* tetragonal Cs2H4Rh (space group P42/mnm), (101) face, from the bulk band edges: ML-r2SCAN+rVV10 VBM depth below vacuum 2.87 eV